Rough figures, taken from calculations and perturbed at random.

The approximate r2SCAN+rVV10 with HSE06 band edges number for the conduction band offset ΔE$_{c}$ (positive if lower in PtTeS) of the WSSe/PtTeS vdW heterojunction (remark: unreliable, as it has next to no gap) is 1.67 eV.
The table lists the approximate r2SCAN+rVV10 with HSE06 band edges conduction band offset ΔE$_{c}$ (positive if lower in MoSeS) for the HfNI/MoSeS vdW heterojunction as 0.23 eV.
Going by approximate r2SCAN+rVV10 with HSE06 band edges, the conduction band offset ΔE$_{c}$ (positive if lower in ZnPS$_{3}$) for GaSe on ZnPS3 should be about 0.08 eV.
In the approximate r2SCAN+rVV10 with HSE06 band edges description of the CdI$_{2}$/MoSSe vdW heterojunction, the conduction band offset ΔE$_{c}$ (positive if lower in MoSSe) is -0.19 eV.
Entry for the SnS/WSTe vdW heterojunction: approximate r2SCAN+rVV10 with HSE06 band edges conduction band offset ΔE$_{c}$ (positive if lower in WSTe) = about 0.55 eV.
Approximate r2SCAN+rVV10 with HSE06 band edges puts the conduction band offset ΔE$_{c}$ (positive if lower in MoTe$_{2}$) for the CaFI/MoTe$_{2}$ vdW heterojunction at about 1.91 eV.
Result for MoTeSe on WS2, approximate r2SCAN+rVV10 with HSE06 band edges level, conduction band offset ΔE$_{c}$ (positive if lower in WS$_{2}$): -0.4 eV.
Approximate r2SCAN+rVV10 with HSE06 band edges conduction band offset ΔE$_{c}$ (positive if lower in PbFI) for the MoSe$_{2}$/PbFI vdW heterojunction: 0.74 eV.
For ZrS2 on ZrSeS, we find the approximate r2SCAN+rVV10 with HSE06 band edges conduction band offset ΔE$_{c}$ (positive if lower in ZrSeS) to be 0.1 eV.
As for the CF/MoTe$_{2}$ vdW heterojunction, the conduction band offset ΔE$_{c}$ (positive if lower in MoTe$_{2}$) with approximate r2SCAN+rVV10 with HSE06 band edges comes out at about -0.39 eV.
Here the conduction band offset ΔE$_{c}$ (positive if lower in WSe$_{2}$) for Mo0.75W0.25Te2 on WSe2 is given by approximate r2SCAN+rVV10 with HSE06 band edges as about -0.42 eV.
For the MgBr$_{2}$/MoS$_{2}$ vdW heterojunction, the conduction band offset ΔE$_{c}$ (positive if lower in MoS$_{2}$) expected from approximate r2SCAN+rVV10 with HSE06 band edges is 1.57 eV.
Approximate r2SCAN+rVV10 with HSE06 band edges puts the conduction band offset ΔE$_{c}$ (positive if lower in WS$_{2}$) for BiITe on WS2 at -0.73 eV.
In this work, the conduction band offset ΔE$_{c}$ (positive if lower in ZrS$_{2}$) for HfS2 on ZrS2 at the approximate r2SCAN+rVV10 with HSE06 band edges level is about 0.18 eV.
Method: approximate r2SCAN+rVV10 with HSE06 band edges; property: conduction band offset ΔE$_{c}$ (positive if lower in phosphorene); structure: the ZrS$_{3}$/phosphorene vdW heterojunction; value: -0.90 eV.
The approximate r2SCAN+rVV10 with HSE06 band edges conduction band offset ΔE$_{c}$ (positive if lower in WSi$_{2}$N$_{4}$) for the BiITe/WSi$_{2}$N$_{4}$ vdW heterojunction is -2.03 eV.
If approximate r2SCAN+rVV10 with HSE06 band edges is used for the MoSi$_{2}$N$_{4}$/MoTe$_{2}$ vdW heterojunction, the resulting conduction band offset ΔE$_{c}$ (positive if lower in MoTe$_{2}$) is 0.47 eV.
